Machine-learning estimates, not calculations

1. Cs2SnCl6(100)/CdSnAs2(110) interface: ML-r2SCAN+rVV10 work per unit area to separate the interface into two free surfaces 0.19 J m-2
2. Ni(001)/Zr-terminated CaZrO3(010) (orthorhombic perovskite type) interface: ML-r2SCAN+rVV10 (remark: this method failed a lab check: a work of adhesion's change between two substrates) reversible work per unit area to separate the interface into two free surfaces 1.85 J m-2
3. NiTe2(0001)/LiZn(111) interface: ML-r2SCAN+rVV10 work per unit area to separate the interface into two free surfaces 0.94 J m-2
4. Ho(0001)/Ti2O3(11-20) interface: ML-r2SCAN+rVV10 work per unit area to separate the interface into two free surfaces 2.74 J m-2
5. Pt(001)/Ta-terminated TaB2(0001) (aluminium diboride type) interface: ML-r2SCAN+rVV10 (remark: this method has passed no lab check, and failed one on pairs that react) reversible work per unit area to separate the interface into two free surfaces 6.79 J m-2
6. Pnma CoB(110) on F-43m GaAs(100): ML-r2SCAN+rVV10 (remark: this method failed a lab check: work of separation) work per unit area to separate the interface into two free surfaces 2.54 J m-2
7. Ni3Si(100)/Ru2Si(100) interface: ML-r2SCAN+rVV10 work per unit area to separate the interface into two free surfaces 4.65 J m-2
8. CdP2(100)/LaCrO3(001) interface: ML-r2SCAN+rVV10 work per unit area to separate the interface into two free surfaces 1.09 J m-2
9. orthorhombic CaSnO3(010)/Al4C3(0001) interface: ML-r2SCAN+rVV10 work per unit area to separate the interface into two free surfaces 1.75 J m-2
10. P42/nmc Nb4O5(201) on R-3m RbLuO2(0001): ML-r2SCAN+rVV10 (remark: this method failed a lab check: work of separation) work per unit area to separate the interface into two free surfaces 0.35 J m-2
11. C2/m Pt3Si(11-1) on R-3m GeSb2Te4(0001): ML-r2SCAN+rVV10 (remark: this method failed a lab check: work of separation) work per unit area to separate the interface into two free surfaces 1.17 J m-2
12. LaMg3(100)/ZnGa2Se4(100) interface: ML-r2SCAN+rVV10 (remark: this method failed a lab check: work of separation) work per unit area to separate the interface into two free surfaces 1.7 J m-2
13. Fm-3m Cu(110) on Fm-3m SnTe(100): ML-r2SCAN+rVV10 (remark: this method failed a lab check: work of separation) work per unit area to separate the interface into two free surfaces 1.66 J m-2
14. YAg(110)/TaN(10-10) [P-62m] interface: ML-r2SCAN+rVV10 work per unit area to separate the interface into two free surfaces 4.06 J m-2
15. SrBiO3(010)/cubic CdS(110) interface: ML-r2SCAN+rVV10 work per unit area to separate the interface into two free surfaces 1.12 J m-2
16. La(001)/PdCoO2(01−11) (delafossite type) interface: ML-r2SCAN+rVV10 (remark: this method has passed no lab check, and failed one on pairs that react) reversible work per unit area to separate the interface into two free surfaces 3.9 J m-2
17. Na(110)/K3Bi(0001) interface: ML-r2SCAN+rVV10 (remark: this method failed a lab check: work of separation) work per unit area to separate the interface into two free surfaces 0.28 J m-2
18. CoSi(100)/AuZn(100) interface: ML-r2SCAN+rVV10 work per unit area to separate the interface into two free surfaces 2.96 J m-2
19. Bi4Se3(0001)/BiGaO3(010) interface: ML-r2SCAN+rVV10 (remark: this method failed a lab check: work of separation) work per unit area to separate the interface into two free surfaces 0.27 J m-2
20. Pm-3m FeRh(100) on P42/mnm MgF2(100): ML-r2SCAN+rVV10 (remark: this method failed a lab check: work of separation) work per unit area to separate the interface into two free surfaces 0.79 J m-2
21. RbAu(100)/KMgH3(100) interface: ML-r2SCAN+rVV10 work per unit area to separate the interface into two free surfaces 0.79 J m-2
22. BaMoO3(111)/Ti3Ge(101) interface: ML-r2SCAN+rVV10 work per unit area to separate the interface into two free surfaces 3 J m-2
23. HfRu(100)/NiSi2(110) interface: ML-r2SCAN+rVV10 work per unit area to separate the interface into two free surfaces 4.28 J m-2
24. PdSb2(111)/TiIr3(111) interface: ML-r2SCAN+rVV10 work per unit area to separate the interface into two free surfaces 3 J m-2